crystalline Mo<sub>3</sub>AlN<sub>4</sub>–a-HfO<sub>2</sub> interface by ML-r2SCAN (remark: a learned potential made the glass) → rigid work of separation 2.44 J m⁻²